Learned estimates of DFT results for real and hypothetical materials (not simulated directly).

According to ML-r2SCAN with HSE06's shift, amorphous Hf42Ti32Zr26 oxide (remark: a learned potential made the glass; this method failed a lab check) has an estimated optical band gap E_g from the Tauc plot of 4.32 eV.